Estimated by a model fitted to DFT

Task: estimate the estimated r2SCAN+rVV10 result for Fm-3m NbN(100) on F-43m AlAs(100) (remark: this method failed a lab check: work of separation).
Answer: interface separation energy 1.3 J/m2

Q: What does estimated r2SCAN+rVV10 give for Fd-3m ScNi2(111) on P6/mmm LaZn5(10-10)?
A: The interface separation energy is 3.2 J/m2.

Task: estimate the estimated r2SCAN+rVV10 result for P63/mmc Sr(10-11) on R-3m RbTmO2(10-11) (remark: this method failed a lab check: work of separation).
Answer: interface separation energy 0.9 J/m2

Q: What does estimated r2SCAN+rVV10 give for Fm-3m HfC(100) on I4/mcm Ir3Si(001)?
A: The interface separation energy is 3.8 J/m2.

Q: What does estimated r2SCAN+rVV10 give for Pm-3m TbZn(111) on Im-3m Cs(111)?
A: The interface separation energy is 0.8 J/m2.

Task: estimate the estimated r2SCAN+rVV10 result for Cmcm ScSi(111) on Fm-3m La(100).
Answer: interface separation energy 1.9 J/m2

Q: What does estimated r2SCAN+rVV10 give for Fm-3m Co(111) on Pm-3n W(111)?
A: The interface separation energy is 5 J/m2.

Task: estimate the estimated r2SCAN+rVV10 result for P63/mmc Ti2AlC(0001) on P6322 Ni3N(10-11).
Answer: interface separation energy 4.7 J/m2